Estimates from a network trained on simulations:

[ML-r2SCAN] Mo2CoPd (space group #47): interband ε2 (2 eV) = 34.2
[ML-r2SCAN] ordered CaGa0.75Al0.25 (space group #25): highest plasma frequency = 5.09 eV